A machine-learned model estimated all of the following values to approximate the stated functional; they are not calculations or measurements. Some random noise has been added.

The estimated HSE06 prediction for the neutral-interstitial binding energy of silicon containing a single C interstitial attached to a single Ge3V defect is about 5.64 eV.
Estimated HSE06 binding energy of the added interstitial for the Mo_i defect added to a vacancy whose nearest neighbours include two P in Si (Fd-3m) (remark: all defects neutral): 2.9 eV.
For reference, the estimated HSE06 binding energy (energy released when two neutral defects form a neutral pair) for germanium containing an extra Ta atom between lattice sites and the N_i defect as nearest neighbours is 2.4 eV.
What does estimated HSE06 give for the trap binding energy (last interstitial only, all species neutral, positive if trapped) of an extra Li atom between lattice sites bound to a vacant site bordered by three Al in substitutional positions in germanium? 1.30 eV.
For one Zn atom in place of a host Si atom immediately neighbouring S at a site normally held by Si in Si, we find the estimated HSE06 pair binding energy (neutral charge states, negative if unbound) to be 3.1 eV.
The estimated HSE06 data give the trapping energy (energy released when the neutral cluster binds one more neutral interstitial) for a single Te4V defect in germanium with Fe at an interstitial site attached as 1.3 eV.
With the estimated HSE06 functional, the defect-pair binding energy for an interstitial Nb atom and the Ta-on-Si substitution on neighbouring sites in SiGe, ordered as zinc blende (the real alloy is random) (remark: all defects neutral) works out to 1.59 eV.
The estimated HSE06 result for the trap binding energy (last interstitial only, all species neutral, positive if trapped) of Si (Fd-3m) containing interstitial Sc attached to the C2V complex is 5.2 eV.
The estimated HSE06 data give the pairing energy (isolated neutral defects minus neutral pair, positive if bound) for Ag at a site normally held by Si as a nearest neighbour of the In-on-Si substitution in Si as 0.5 eV.
In this work, the interstitial binding energy (relative to the existing neutral cluster and a distant neutral interstitial, positive if bound) for the complex formed when the W_i defect joins a cluster of one Mg substituted next to a vacancy in Si (Fd-3m) at the estimated HSE06 level is about 3.1 eV.
